Approximate values from a learned model for real and hypothetical materials

With ML-DFT (r2SCAN), we obtain for a VPd2/α-Ga2O3(0001) Schottky junction an interface energy of 1.15 J/m².
With an ML model of a dielectric-dependent hybrid + SOC, we obtain for the β-Al1.5In0.25Ga0.25O3–β-(Al0.375Ga0.625)2O3 heterointerface, coherently strained to (−201)-oriented β-Al1.25Ga0.75O3 (remark: this method failed a lab check) a hole barrier from the first layer into the second of 0.02 eV.
With ML-DFT (r2SCAN), we obtain for a WRh3/InGaP2(001) Schottky junction an interface energy of 0.13 J/m².
Calculations on hexagonal La2Nb2SiAs (space group P-6m2) with ML-DFT (r2SCAN) yield a shear modulus of 41.8 GPa.
Calculations on monoclinic Ba2Sr2CaZr5O15 (space group Pm) with ML-DFT (r2SCAN) yield an electronic permittivity by r2SCAN of 4.33.
With ML-DFT (r2SCAN), we obtain for amorphous Si53B38Al9 oxide (remark: a learned potential made the glass) a static dielectric constant of 3.81.
With ML-r2SCAN+rVV10 with HSE06 band edges, we obtain for monolayer GaTe on Sn(101) (remark: this method failed a lab check) an electron barrier of 0.62 eV.
Calculations on Ag(001) in contact with Si2N2O(110) with ML-r2SCAN+rVV10 with HSE06 band edges yield an electron barrier of 4.24 eV.
With an ML model of a dielectric-dependent hybrid + SOC, we obtain for BaSn0.5Ti0.5O3/SrZrO3 on Ba0.5Sr0.5Hf0.75Sn0.25O3(001) (remark: this method failed a lab check) an electron barrier from the first layer into the second of 1.04 eV.
Calculations on a PdTe2/ZnSe(001) Schottky junction with ML-r2SCAN with HSE06 band edges (remark: this method failed a lab check) yield an electron barrier of 1.66 eV.
With ML-r2SCAN on a learned potential's paths, we obtain for V(Mg) migration in orthorhombic MgGeO3 (space group Pnma) (ion charge: 2, path: the easiest) a migration barrier of 2.49 eV.
With ML-DFT (r2SCAN), we obtain for NiMg4Zn4Be6MnTe16 (space group I-4) a shear modulus of 22.2 GPa.